compound	space group	functional	plasma frequency [eV]
CdIn5Pt3Tm3	P4/mmm, no. 123	ML-DFT-r2SCAN	4.31